Estimates for ideal, clean interfaces

[ML-estimated r²SCAN+rVV10] tetragonal FePt (100)/hexagonal Nb2AlC (0001): work of separation = 5.42 J/m²
[ML-estimated r²SCAN+rVV10] orthorhombic SrSnO3 (001)/orthorhombic CaZrO3 (100): work of separation = 3.1 J/m²
[ML-estimated r²SCAN+rVV10] cubic K2PdCl6 (111)/rhombohedral La2GeI2 (0001): work of separation = 0.2 J/m²
[ML-estimated r²SCAN+rVV10] monoclinic Sr2Ru3O10 (10-1)/cubic CaS (100) (remark: this method failed a lab check: work of separation): work of separation = 1.11 J/m²
[ML-estimated r²SCAN+rVV10] Pm-3m TmMg(100) on C2/m Y2Si2O7(110) (remark: this method failed a lab check: work of separation): work of separation = 1.58 J/m²
[ML-estimated r²SCAN+rVV10] tetragonal FePd (101)/cubic LuMg (111): work of separation = 3.47 J/m²
[ML-estimated r²SCAN+rVV10] Fm-3m Ir(111) on R-3 BaSnF6(11-20) (remark: this method failed a lab check: work of separation): work of separation = 0.45 J/m²
[ML-estimated r²SCAN+rVV10] Pm-3m ScAl3(111) on Fm-3m Ir2P(111): work of separation = 3.72 J/m²
[ML-estimated r²SCAN+rVV10] tetragonal BaWO4 (112)/tetragonal Sr4As2O (001): work of separation = 0.52 J/m²
[ML-estimated r²SCAN+rVV10] P6/mmm ThNi2(10-10) on P6/mmm YCo5(11-21): work of separation = 3.92 J/m²
[ML-estimated r²SCAN+rVV10] hexagonal Ti2AlN (0001)/cubic KH (110) (remark: this method failed a lab check: work of separation): work of separation = 1.34 J/m²
[ML-estimated r²SCAN+rVV10] hexagonal Ti3Al (20-21)/hexagonal Ta2AlC (0001): work of separation = 5.12 J/m²
[ML-estimated r²SCAN+rVV10] hexagonal AlTi4N3 (0001)/hexagonal Dy (10-10): work of separation = 2.88 J/m²
[ML-estimated r²SCAN+rVV10] cubic PdCu3 (100)/orthorhombic Pd3Te2 (010): work of separation = 2.53 J/m²
[ML-estimated r²SCAN+rVV10] monoclinic TaSb2 (20-1)/tetragonal CuAl2 (101): work of separation = 1.63 J/m²
[ML-estimated r²SCAN+rVV10] Pm-3m SrHg(110) on Fddd Sc2Te3(001) (remark: this method failed a lab check: work of separation): work of separation = 1.13 J/m²
[ML-estimated r²SCAN+rVV10] tetragonal MnIr (110)/tetragonal TiAl3 (101): work of separation = 4.15 J/m²
[ML-estimated r²SCAN+rVV10] trigonal Ta2C (10-10)/hexagonal ThIr5 (11-21): work of separation = 6 J/m²
[ML-estimated r²SCAN+rVV10] cubic Ta (110)/cubic TiC (100): work of separation = 4.26 J/m²
[ML-estimated r²SCAN+rVV10] tetragonal NbGa3 (001)/cubic Rh (111): work of separation = 4.44 J/m²
[ML-estimated r²SCAN+rVV10] rhombohedral SrCN2 (01-12)/rhombohedral Ba3As2O8 (01-12): work of separation = 1.1 J/m²
[ML-estimated r²SCAN+rVV10] orthorhombic TiGe2 (001)/cubic MgPd (110): work of separation = 2.43 J/m²
[ML-estimated r²SCAN+rVV10] monoclinic Sr2B2O5 (100)/trigonal Cs2PtC2 (10-10): work of separation = 0.54 J/m²
[ML-estimated r²SCAN+rVV10] P-3m1 CaZn2P2(10-11) on P-3m1 MgAl2C2(10-11): work of separation = 1.06 J/m²